Compound, Theory, Remark, Unrelaxed work of separation [J/m²]
largely disordered Ti3Tl on amorphous HfO2, ML-r²SCAN, a learned potential made the glass, 3.3
interface between crystalline Ti3NbC4 and ZrO2, ML-r²SCAN, a learned potential made the glass, 1.6
interface between crystalline Ni3Al and ZrO2, ML-r²SCAN, a learned potential made the glass, 1.8
Nb3Mo on amorphous Al2O3 with 7 O/nm² between them, ML-r²SCAN, a learned potential made the glass, 2.3
interface between Mn3Ni and SiO2, ML-r²SCAN, a learned potential made the glass, 1.0
interface between V3Mn and ZrO2, ML-r²SCAN, a learned potential made the glass, 3.6
"interface between Co3Ru and HfO2, with 7 interfacial O atoms per nm²", ML-r²SCAN, a learned potential made the glass, 2.4
Au3Al on amorphous Al2O3 with 7 O/nm² between them, ML-r²SCAN, a learned potential made the glass, 3.7
"interface between Ta3Lu and Al2O3, with 2 interfacial O atoms per nm²", ML-r²SCAN, a learned potential made the glass, 3.4
interface between Be and HfSiO4, ML-r²SCAN, a learned potential made the glass, 2.1
interface between largely disordered La3Cu and Al2O3, ML-r²SCAN, a learned potential made the glass, 3.8
crystalline Hf3CdN4 on amorphous HfO2, ML-r²SCAN, a learned potential made the glass, 2.0
interface between Cr3Ir and SiO2, ML-r²SCAN, a learned potential made the glass, 1.4
interface between Fe3Sr and Al2O3, ML-r²SCAN, a learned potential made the glass, 2.0
Sc3Hf on amorphous ZrO2 with 7 O/nm² between them, ML-r²SCAN, a learned potential made the glass, 4.0
"interface between crystalline IrInN2 and HfSiO4, with 4.5 interfacial O atoms per nm²", ML-r²SCAN, a learned potential made the glass, 2.0